Surrogate-model predictions

Calculations on F on N's site next to interstitial Ga in wurtzite GaN (space group P63mc) with estimated HSE06 (remark: shallow levels aren't counted) yield a transition level ε(+3/+1) measured from the VBM of 1.95 eV. Calculations on the In–Na complex (In_Y–Na_Y) in cubic yttrium sesquioxide (space group Ia-3, no. 206) with estimated HSE06 yield a binding energy Eb ((In_Y–Na_Y)× from In_Y× + Na_Y×, > 0 is attractive) of 0.43 eV. With estimated HSE06, we obtain for Na on Si's site next to S on N's site in Si2N2O (space group Cmc21) (remark: shallow levels aren't counted) a transition level ε(+1/0) measured from the VBM of 0.76 eV. Calculations on Va_Zr-mediated Zn_Zr diffusion in tetragonal zirconium(IV) oxide (6- charge state) with ML-estimated HSE06 yield a migration barrier of 2.6 eV. With estimated HSE06, we obtain for the C–Cl complex (C_i–Cl_i) in 4H-carborundum (space group P6_3mc, no. 186) a binding energy Eb ((C_i–Cl_i)• from C_i× + Cl_i•, > 0 is attractive) of 1.96 eV. With ML-estimated HSE06, we obtain for the K–Nb complex (K_Si–Nb_Si) in α-quartz silicon(IV) oxide a binding energy Eb ((K_Si–Nb_Si)• from K_Si× + Nb_Si•, > 0 is attractive) of 1.37 eV. Calculations on the Hf–Lu complex (Hf_O–Lu_Hf) in monoclinic hafnium(IV) oxide (space group P2_1/c, no. 14) with estimated HSE06 yield a binding energy Eb (EF = Ev + Eg/2, > 0 is attractive) of 1.39 eV. Calculations on the Li–Fe complex (Li_Ga–Fe_i) in beta-gallium sesquioxide with ML-HSE06 yield a binding energy Eb ((Li_Ga–Fe_i)•• from Li_Ga× + Fe_i••, > 0 is attractive) of 1.61 eV. With surrogate r2SCAN, we obtain for Va_Ge-mediated Cd_Ge diffusion in rutile germanium(IV) oxide (6- charge state) a migration barrier of 2.41 eV. With estimated r2SCAN, we obtain for migration of the H interstitial in bulk 2H-moly disulfide (1- charge state) a migration barrier of 0.75 eV. Calculations on Ga on Hf's site next to interstitial Co in HfZrO4 (space group Pc) (an ordered alloy) with estimated HSE06 yield a binding energy Eb ((Ga_Hf–Co_i)′ from Ga_Hf′ + Co_i×, > 0 is attractive) of 0.58 eV. With ML-estimated HSE06, we obtain for the C–Fe complex (C_i–Fe_i) in diamond cubic elemental silicon (space group Fd-3m, no. 227) a binding energy Eb ((C_i–Fe_i)× from C_i× + Fe_i×, > 0 is attractive) of 1.5 eV. Calculations on the Ge–Sn complex (Ge_Si–Sn_Si) in β-trisilicon tetranitride with estimated HSE06 (remark: shallow levels aren't counted) yield a transition level ε(0/-2) measured from the VBM of 4.2 eV. Calculations on Ag on Zn's site next to Cu on Zn's site in wurtzite ZnO (space group P63mc) with ML-estimated HSE06 yield a binding energy Eb (EF = Ev + Eg/2, > 0 is attractive) of 0.19 eV. Calculations on substitutional B neighboring a vanadium interstitial defect in cubic diamond (carbon) with estimated HSE06 yield a binding energy Eb ((B_C–vanadium_i)′ from B_C′ + vanadium_i×, > 0 is attractive) of 0.39 eV. With surrogate HSE06, we obtain for Si on In's site next to Zr on In's site in zinc-blende InP (space group F-43m) a binding energy Eb (EF = Ev + Eg/2, > 0 is attractive) of -0.28 eV. With estimated HSE06, we obtain for the Y–Mn complex (Y_Ti–Mn_i) in anatase titanium(IV) oxide (space group I4_1/amd, no. 141) a binding energy Eb ((Y_Ti–Mn_i)•• from Y_Ti′ + Mn_i•••, > 0 is attractive) of 0.41 eV. With ML-HSE06, we obtain for the Ag–Sn complex (Ag_In–Sn_In) in CuAu-I ordered In0.5Ga0.5As (long-range-ordered alloy) a binding energy Eb (neutral defects, > 0 is attractive) of 0.81 eV. Calculations on Va_N-mediated I_N diffusion in wurtzite aluminium nitride (3+ charge state) with surrogate HSE06 yield a migration barrier of 4.6 eV. With ML-predicted HSE06, we obtain for Ba on Ge's site next to In on Ge's site in diamond-cubic Ge (space group Fd-3m) a binding energy Eb (neutral defects, > 0 is attractive) of 1.11 eV. Calculations on P on O's site next to a vacancy of In in bixbyite In2O3 (space group Ia-3) with surrogate HSE06 (remark: shallow levels aren't counted) yield a transition level ε(+4/+2) measured from the VBM of 1.72 eV. Calculations on migration of the Pd interstitial in zinc blende gallium monoarsenide (1+ charge state) with ML-r2SCAN yield a migration barrier of 0.25 eV. Calculations on the Hf–N complex (Hf_Ce–N_O) in fluorite ceric oxide with estimated HSE06 (remark: shallow levels aren't counted) yield a transition level ε(+5/+4) measured from the VBM of 1.24 eV. Calculations on the Cd–C complex (Cd_Sn–C_i) in alpha-tin(II) oxide (space group P4/nmm, no. 129) with ML-estimated HSE06 yield a binding energy Eb ((Cd_Sn–C_i)× from Cd_Sn′′ + C_i••, > 0 is attractive) of 1.72 eV.